Formula, Symmetry, Functional, Remark, Result
tetragonal Y₄ZrSi₃, "I4/mcm, #140", ML-r2SCAN, -, bulk modulus B 80 GPa
"R-3m TlSbTe₂(10-14) grown on F-43m InAs(110), fit 2", -, ML-r2SCAN+rVV10, this method failed a lab check, work per unit area to separate the interface into two free surfaces 0.58 J/m²